ML estimates:

When Mn6Hf3N (R3) is calculated with ML-DFT-r2SCAN, the plasma frequency is 1.37 eV.
When NaNi(SeO4)2 (P-1) is calculated with ML-r2SCAN+U, the electron effective mass is 9.6 m_e.
We ran ML-DFT-r2SCAN on the Pd2Si/ZnS(110) interface and found that its interface energy is 1.35 J/m².
We ran ML-r2SCAN+U and HSE06 on CaGe2F6 (P21/c) and found that its static dielectric constant is 5.95.